Machine-learning estimates, not calculations

Q: What does surrogate DFT-HSE06 give for substitutional Na on the Hf site adjacent to substitutional In on the Hf site in m-hafnium dioxide (remark: shallow levels aren't counted)?
A: The transition level above valence band (0/-1) is 0.8 eV.

Task: estimate the ML-estimated DFT-HSE06 result for substitutional Sb on the Si site adjacent to substitutional Sb on the Si site in 4H-carborundum.
Answer: binding energy (positive if they attract) (between neutral defects) -0.3 eV